# Estimates from a network trained on simulations

We ran ML-r2SCAN+D3 on amorphous germanium-antimony-tellurium-selenium (9 at.% Ge, 34 at.% Sb, 49 at.% Te and 8 at.% Se) (remark: a learned potential made the glass) and found that its formation energy E_f is -0.01 eV/atom.
When SbSiHO5 (space group P3121) is calculated with ML-DFT-r2SCAN, the predicted energy gap is 3.48 eV.
When the Ni interstitial in Mg2Cd2Te3Se (space group C2, monoclinic) (under the most favorable growth conditions for the defect) is calculated with ML-r2SCAN+rVV10 with HSE06 band edges (remark: further charges may be stable), the formation energy (E_F = E_g/2) is 1.69 eV.
We ran ML-r2SCAN+rVV10 on monolayer HfS2 on Ni(100) and found that its work of separation without relaxation is 1.76 J/m^2.
We ran ML-r2SCAN, from the Fermi surface on SrAl9Pd6Pt4 (space group R-3m) and found that its ⟨ω_p⟩ is 4.63 eV.
When the (100) surface of TmBe13 (space group Fm-3c) is calculated with ML-DFT-r2SCAN, the surface energy σ is 2.42 J/m^2.
We ran ML-r2SCAN with HSE06's shift on amorphous Y61Zr39 oxynitride with 5% N (remark: a learned potential made the glass; this method failed a lab check) and found that its predicted Tauc band gap is 4.33 eV.
We ran ML-r2SCAN+rVV10 on monolayer SnSe on ZrN(100) and found that its work of separation without relaxation is 1.34 J/m^2.